# ML estimates (not first-principles results)

- FePbF6 [P-1], at 300 K: ML-r²SCAN+U isotopically pure κ<sub>ph</sub> 2.1 W/mK
- CsK<sub>2</sub>RbCd<sub>3</sub>O<sub>5</sub> [P-1, triclinic]: ML-r2SCAN meta-GGA direction-averaged phonon thermal conductivity of the isotopically pure crystal at room temperature from the Boltzmann transport equation with r2SCAN 0.9 W/mK